crystal & symmetry & system & functional & diffusion barrier [eV] \\
\hline
LaHf6In3N12 & P-4 & N migration by the vacancy mechanism, charge: -3, path: the easiest & ML-r2SCAN on a learned potential's paths & 1.45 \\
BiMnY₃S₇ & P2₁2₁2₁ & S diffusing interstitially, path: the easiest & ML-r2SCAN on a learned potential's paths & 0.65 \\